Estimated by a model fitted to DFT

Calculations on orthorhombic perovskite GdGaO3 (110) on top of tetragonal CuGaSe2 (101) with ML-estimated r²SCAN+rVV10 yield a work of separation of 0.8 J/m².